Estimated by a model fitted to DFT

At the ML-estimated HSE06 level, the (Sc_Hf + Ni_i) complex in ferroelectric orthorhombic hafnium(IV) oxide (remark: shallow levels aren't counted) shows a (+2/+1) double donor level above the valence band of 1.42 eV.

At the ML-HSE06 level, the (K_Sn + Li_i) complex in tetragonal rutile tin(IV) oxide (remark: shallow levels aren't counted) shows a (−1/−2) double acceptor level above the valence band of 1.15 eV.